Task: estimate the ML-r²SCAN+rVV10 with HSE06 band edges result for In(101) on MgF2(101) (rutile structure).
Answer: n-type barrier height 2.7 eV

Task: estimate the ML-r²SCAN+rVV10 result for C20H10Cl2B2 (space group No. 15).
Answer: E_form 0.0 eV atom⁻¹